At the ML-r²SCAN+rVV10 level, Si0.76Y0.24O0.96N0.61 glass (remark: a learned potential made the glass) shows a density of 3.40 g/cm³.
At the ML-r²SCAN+rVV10 level, Nb2O5–SnO2–Na2O glass (44.8 mol% Nb2O5, 50.7 mol% SnO2, 4.5 mol% Na2O) (remark: a learned potential made the glass) shows a density of 4.98 g/cm³.
According to ML-r²SCAN+rVV10, S83As13Sb4 glass (remark: a learned potential made the glass) has a density of 2.52 g/cm³.
According to ML-r²SCAN+rVV10, La2O3-Bi2O3 glass (molar ratio 64:36) (remark: a learned potential made the glass) has a density of 6.93 g/cm³.